These calculated values have been blurred a little, so none is exact

Formula; Case; Functional; Remark; Binding energy of the +3 complex [eV]
monoclinic HfO2; 1NN complex of N substituting for O with a single Lu atom replacing Hf; approximate HSE06; the host may rearrange around Lu_Hf–N_O(+3); 1.13